Estimated by a model fitted to DFT

Crystal & Space group & Case & Theory & Remark & Result \\
\hline
4H-silicon carbide & No. 186 & defect pair of a substitutional Li impurity at the Si site and a substitutional P impurity at the C site (LiSi–PC) & ML-estimated HSE06 & - & association energy for Fermi energy at the conduction band edge (energy released on pairing) 1.96 eV \\
wurtzite zinc oxide & No. 186 & defect pair of a substitutional Fe impurity at the Zn site and a substitutional Na impurity at the Zn site (FeZn–NaZn) & ML-predicted HSE06 & - & association energy for (Fe$_{\mathrm{Zn}}$–Na$_{\mathrm{Zn}}$)$^{-}$ from Fe$_{\mathrm{Zn}}^{0}$ + Na$_{\mathrm{Zn}}^{-}$ (energy released on pairing) 0.08 eV \\
HfO$_2$ (hafnium oxide) & No. 29 & defect pair of a substitutional C impurity at the O site and a substitutional Na impurity at the Hf site (CO–NaHf) & ML-HSE06 & - & association energy for (C$_{\mathrm{O}}$–Na$_{\mathrm{Hf}}$)$^{0}$ from C$_{\mathrm{O}}^{3+}$ + Na$_{\mathrm{Hf}}^{3-}$ (energy released on pairing) 2.83 eV \\
α-alumina & No. 167 & defect pair of a substitutional Hf impurity at the Al site and a substitutional Sn impurity at the Al site (HfAl–SnAl) & ML-estimated HSE06 & - & association energy for (Hf$_{\mathrm{Al}}$–Sn$_{\mathrm{Al}}$)$^{0}$ from Hf$_{\mathrm{Al}}^{+}$ + Sn$_{\mathrm{Al}}^{-}$ (energy released on pairing) 1.55 eV \\
baddeleyite (zirconia) & - & defect pair of a substitutional Sn impurity at the Zr site and a substitutional Ta impurity at the Zr site (SnZr–TaZr) & ML-predicted HSE06 & shallow levels aren't counted & (+/-) charge transition level above the VBM 4 eV \\
diamond cubic silicon & - & defect pair of substitutional Pt and substitutional Ti (PtSi–TiSi) & surrogate HSE06 & shallow levels aren't counted & (0/-) charge transition level above the VBM 0.9 eV \\
wurtzite aluminum nitride & No. 186 & defect pair of a substitutional O impurity at the N site and a Cr interstitial (O$_{\mathrm{N}}$–Cr$_{\mathrm{i}}$) & surrogate HSE06 & shallow levels aren't counted & (+/0) charge transition level above the VBM 4.46 eV \\
wurtzite GaN & P63mc & Mg on Ga's site next to Te on N's site & ML-estimated HSE06 & shallow levels aren't counted & (2+/+) charge transition level above the VBM 0.29 eV \\
HfSiO4 & I41/amd & Nb on Si's site next to Sr on Hf's site & ML-predicted HSE06 & shallow levels aren't counted & (2-/3-) charge transition level below the CBM 1.04 eV \\
β-gallium oxide & No. 12 & defect pair of a substitutional Ni impurity at the Ga site and a Co interstitial (Ni$_{\mathrm{Ga}}$–Co$_{\mathrm{i}}$) & ML-estimated HSE06 & shallow levels aren't counted & (2+/+) charge transition level below the CBM 3.48 eV \\
InGaZnO4 & P2/m & Ge on Ga's site next to interstitial N, an ordered alloy & ML-predicted HSE06 & - & association energy for (Ge$_{\mathrm{Ga}}$–N$_{\mathrm{i}}$)$^{0}$ from Ge$_{\mathrm{Ga}}^{+}$ + N$_{\mathrm{i}}^{-}$ (energy released on pairing) 0.56 eV \\
α-quartz silica & - & defect pair of a substitutional Be impurity at the Si site and a Li interstitial (Be$_{\mathrm{Si}}$–Li$_{\mathrm{i}}$) & surrogate HSE06 & - & association energy for (Be$_{\mathrm{Si}}$–Li$_{\mathrm{i}}$)$^{-}$ from Be$_{\mathrm{Si}}^{2-}$ + Li$_{\mathrm{i}}^{+}$ (energy released on pairing) 3.12 eV \\